Neural-network predictions for real and hypothetical materials (not calculations)

SrB4 in Pnma, (210) surface by an ML model of the study of adsorption in HSE06 (starting from r2SCAN's structures) => O adsorption energy (HSE06) -2.1 eV
BaO in #225, nitrogen substitutional on oxygen by ML-HSE06 (remark: further charges may be stable) => acceptor ionization energy (0/1-) 2.2 eV
HgPtI₆ in #148, (101̄1) surface by ML-r2SCAN+rVV10 => specific surface energy 0.2 J m-2
Sc7IrMo12O48 in P1, (210) surface, from the bulk band edges by ML-r2SCAN => IP 6.7 eV
monolayer MoSe2 on Pb(111) by ML-r2SCAN+rVV10 with HSE06 band edges (remark: this method failed a lab check) => n-type Schottky barrier height 0.5 eV
a-Ge₀.₄₇Sb₀.₁₉Se₀.₃₄ by ML-HSE06 (remark: a learned potential made the glass) => estimated Eg excluding tail states 1.4 eV
RuAl(110)/monolayer WSSe (S side down) contact by ML-r2SCAN+rVV10 => unrelaxed work of separation W_sep 1.4 J m-2
Fe₃Pd/amorphous HfO₂ gate stack by ML-r2SCAN (remark: a learned potential made the glass; this method failed a lab check) => eWF 4.3 eV
InSb(110) [F4̄3m]/SrO₂(001) [I4/mmm] by ML-r2SCAN+rVV10 with HSE06 band edges => VBO (InSb relative to SrO₂) 1.8 eV
Li₄O₃ in #187 by ML-GW (G₀W₀@r2SCAN) => estimated electronic band gap 6.0 eV
amorphous SrTiO3 on InGaAs2 by ML-r2SCAN with hybrid band edges (remark: a learned potential made the glass; this method failed a lab check) => conduction band offset (SrTiO₃ relative to InGaAs₂) 2.6 eV
Cu₂Sb/InP(001) metal-semiconductor junction by ML-r2SCAN => specific interfacial energy 0.5 J m-2
amorphous SiO2/HfO2 with an oxide layer of 50% Ge and 50% Y by ML-r2SCAN (remark: a learned potential made the glass; this method failed a lab check; the HfO2 is largely crystalline) => ΔVth -0.19 V
SnZn₂GeN₄ in #82 by ML-r2SCAN => optical dielectric constant 6.5
In₂AuBa₃ in #15 by ML-r2SCAN => estimated electronic band gap 0.0 eV
Li₃MoP₂O₈ in #12 by ML-r2SCAN+U => effective mass (holes) 7 m0
β-Al₀.₇₅In₀.₂₅GaO₃/β-(Al₀.₆₂₅Ga₀.₃₇₅)₂O₃, pseudomorphic on β-AlGaO₃(2̄01) by an ML model of a dielectric-dependent hybrid+SOC (remark: this method failed a lab check) => CBO (β-Al₁.₂₅Ga₀.₇₅O₃ relative to β-Al₀.₇₅In₀.₂₅GaO₃) 0.6 eV
La₀.₅Y₀.₅ScO₃/Ba₀.₅Pb₀.₅Zr₀.₅Ge₀.₅O₃, pseudomorphic on LaScO₃(001) by an ML model of a dielectric-dependent hybrid+SOC (remark: this method failed a lab check) => CBO (Ba₀.₅Pb₀.₅Zr₀.₅Ge₀.₅O₃ relative to La₀.₅Y₀.₅ScO₃) -1.4 eV
a-Ga₀.₁₁Sb₀.₁₁Se₀.₇₈ by ML-r2SCAN+D3 (remark: a learned potential made the glass) => formation energy -0.1 eV/atom
CuYBaSe₃ in #63, (103) surface by ML-r2SCAN => specific surface energy 0.5 J m-2
WHf₃ in #225, (111) surface by ML-r2SCAN => specific surface energy 2.0 J m-2
Cu₃Cr₃Si₂S₈ in #31 by ML-r2SCAN => average LTC at 300 K excluding isotope scattering, from r2SCAN Boltzmann transport calculations 4 W/mK
Au₂Sr₄MgO₈ in #139, oxygen self-interstitial, defect formation energy minimized over growth conditions by ML-r2SCAN with HSE06 band edges (remark: further charges may be stable) => formation energy with the Fermi level at midgap 1.4 eV
Pt₁₉OsNi₁₆Cu₄ in #82 by ML-r2SCAN => E_f -0.1 eV/atom
Ni₂Y in #191, (101̄2) surface by ML-r2SCAN => work function Φ 3.4 eV
HfCuIn2 in P4/nmm, (111) surface by ML-PBEsol => specific surface energy 1.3 J m-2
AlTlGeS₃ in #11, gallium substitutional on germanium, defect formation energy minimized over growth conditions by ML-r2SCAN with HSE06 band edges (remark: further charges may be stable) => formation energy with the Fermi level at midgap 0.6 eV
Ga₄Bi₂O₉ in #55, nitrogen substitutional on oxygen by ML-HSE06 (remark: further charges may be stable) => (1+/0) thermodynamic transition level above the valence band edge 0.7 eV
RhFr₂O₃ in #71 by ML-r2SCAN => estimated electronic band gap 0.5 eV
Sr₁₂Br₃N₄Cl₃O₂ in #174 by ML-r2SCAN => incompressibility 46 GPa
bilayer of ThS₂ by ML-r2SCAN+rVV10 (remark: this method failed a lab check) => interlayer separation energy 0.35 J m-2
wurtz-kesterite SnCdAg₂S₄, holmium substitutional on cadmium by ML-HSE06 (remark: further charges may be stable; 4f levels left out) => (1+/0) thermodynamic transition level above the valence band edge 1.6 eV